crystal & space group & case & method & remark & acceptor level (0/-1) above E_v [eV] \\
\hline
calcium zinc sulfide CaZn15S16 & P3m1, no. 156 & Mn substitutional on Ca (MnCa) & ML-hybrid DFT (HSE06) & further charges may be stable & 3.0 \\
titanium dioxide & P2_1/c, no. 14 & Nb substitutional on Ti (NbTi) & ML-DD-RSH-CAM & further charges may be stable & 4.2 \\
gallium telluride & P-6m2, no. 187 & Te vacancy defect (VTe) & ML-r2SCAN+rVV10 with HSE06 band edges & further charges may be stable & 0.5 \\
kesterite Cu2BeSnSe4 & - & Sb substitutional on Se (SbSe) & ML-DD-RSH-CAM & further charges may be stable & 1.0 \\
magnesium zinc oxide Mg4ZnO5 & C2/m, no. 12 & F substitutional on O (FO) & ML-hybrid DFT (HSE06) & further charges may be stable & 5.3 \\
AgGaTeSe & Cc, no. 9 & N substitutional on Te (NTe) & ML-r2SCAN+rVV10 with HSE06 band edges & further charges may be stable & 0.0 \\
Zn2TeSe & R3m & Mg on Zn's site & ML-DD-RSH-CAM & further charges may be stable & 2.1 \\
beryllium telluride & F-43m, no. 216 & N substitutional on Te (NTe) & ML-hybrid DFT (HSE06) & further charges may be stable & 0.1 \\
H2ZnSnS4 & I-4, no. 82 & H on the Zn site (HZn) & ML-r2SCAN with HSE06 band edges & further charges may be stable & 1.9 \\
zirconium titanium selenide ZrTiSe4 & P2/m, no. 10 & Ti vacancy defect (VTi) & ML-hybrid DFT (HSE06) & further charges may be stable & 0.1 \\
BaHf(BO3)2 & R-3c & Sc on B's site & ML-r2SCAN with HSE06 band edges & further charges may be stable & 5.6 \\
indium protactinium oxide InPaO4 & P2/c, no. 13 & In on the Pa site (InPa) & ML-hybrid DFT (HSE06) & further charges may be stable & 0.8 \\